formula & symmetry & case & functional & remark & result \\
\hline
trigonal cesium rhodium selenide (CsRhSe$_{2}$) & P$\bar{3}$m1 & - & ML-r2SCAN & - & electron band mass 0.42 mₑ \\
tetragonal AlSi$_{6}$Sb & I$\bar{4}$2m & - & ML-r2SCAN & - & enthalpy of formation 0.04 eV atom⁻¹ \\
amorphous In44Ge24Te32 & - & - & ML-r2SCAN & a learned potential made the glass & static k value 29.6 \\
tetragonal In (indium) & I4$_{1}$/amd & dilute-limit Sn incorporation & ML-r2SCAN & - & solution energy referenced to the solute's elemental chemical potential 0.38 eV \\
bilayer NbIS4 & - & - & ML-r2SCAN+rVV10 & this method failed a lab check & work of separation 0.264 J m⁻² \\
monoclinic strontium magnesium tungsten oxide (SrMg$_{3}$W$_{3}$O$_{14}$) & C2 & Mg-site Al & ML-r2SCAN with HSE06 band edges & further charges may be stable & trap level E$_{t}$ − E$_{v}$ (0/−) 4.12 eV \\
Pd5AgB & P4/mmm & - & ML-r2SCAN & - & enthalpy of formation -0.16 eV atom⁻¹ \\
CaSnO$_{3}$(01$\bar{1}$2) [R$\bar{3}$] grown on Ba$_{3}$W$_{2}$O$_{9}$(01$\bar{1}$2) [R$\bar{3}$c] & - & - & ML-r2SCAN+rVV10 with HSE06 band edges & - & E$_{v}$(film) - E$_{v}$(substrate) 0.16 eV \\
Zn8Fe3Co12Ir5Ru2 & P-3 & - & ML-r2SCAN & without LO-TO splitting & highest Γ-point phonon frequency 289 1/cm \\
amorphous B41Si34Al25 oxide & - & - & ML-r2SCAN & a learned potential made the glass & static k value 4.30 \\
Ta(110) coating on ZnF$_{2}$(100) & - & - & ML-r2SCAN+rVV10 with HSE06 band edges & - & n-type Schottky barrier 1.31 eV \\
Rb2CdSiSe4 & I-42m & (110) surface, from the bulk band edges & ML-HSE06 & - & E$_{vac}$ − E$_{VBM}$ 3.84 eV \\
glassy Si$_{20.2}$Ti$_{8.2}$Al$_{5.8}$O$_{65.7}$ & - & - & ML-r2SCAN & a learned potential made the glass & static k value 6.28 \\
monoclinic K$_{3}$BAs$_{2}$ & C2/c & H interstitial & ML-r2SCAN+rVV10 with HSE06 band edges & further charges may be stable & trap level E$_{t}$ − E$_{v}$ (0/−) 0.98 eV \\
HgZnAsCl & Pmma & - & ML-r2SCAN and r2SCAN+rVV10 & - & static dielectric constant ε$_{0}$ 10.5 \\
glassy La$_{19.8}$Y$_{11.8}$Ca$_{10.5}$O$_{57.9}$ & - & - & ML-r2SCAN+rVV10 & a learned potential made the glass & mass density 5.20 g cm⁻³ \\
PbCeS2Cl & P21/m & - & ML-HSE06 & - & estimated E$_{gap}$ 2.83 eV \\
cubic Ca-Mg-Bi compound Ca$_{6}$Mg$_{23}$Bi & Fm$\bar{3}$m & - & ML-r2SCAN, quasi-harmonic to first order & - & r²SCAN orientation-averaged coefficient of linear thermal expansion at 300 K 19.0 ppm/°C \\
(001) orthorhombic Sc-Ti-Pt compound Sc$_{2}$TiPt$_{3}$ surface & Immm & - & ML-r2SCAN & - & electron work function 3.59 eV \\
tetragonal sodium yttrium tungsten oxide (NaYW$_{2}$O$_{8}$) & I$\bar{4}$ & - & ML-r2SCAN & without LO-TO splitting & highest Γ-point phonon frequency 932 1/cm \\
cubic Cu$_{2}$CdSiTe$_{2}$S$_{2}$ & F$\bar{4}$3m & vacant Si site & ML-r2SCAN+rVV10 with HSE06 band edges & further charges may be stable & trap level E$_{t}$ − E$_{v}$ (0/−) 0.58 eV \\
orthorhombic Mn-Rh-Pt compound MnRhPt$_{3}$ & Cmcm & - & ML-r2SCAN & - & enthalpy of formation -0.34 eV atom⁻¹ \\
orthorhombic Ca-Ni-Sn compound Ca$_{2}$Ni$_{3}$Sn$_{5}$ & Cmc2$_{1}$ & - & ML-r2SCAN & - & B$_{0}$ 79 GPa \\
tetragonal lithium magnesium thorium sulfide (Li$_{2}$MgThS$_{4}$) & I$\bar{4}$2m & - & ML-r2SCAN & - & effective mass of a hole (m*$_{h}$) 1.10 mₑ \\